ML-r²SCAN+rVV10 gives a Nd5ON4(0001) slab in P-6m2, No. 187 an E_vac − E_F of 3.6 eV.
ML-DFT-r2SCAN predicts that an Y2Ni4IrGe3(110) slab in P-4m2, No. 115 has an E_vac − E_F of 3.9 eV.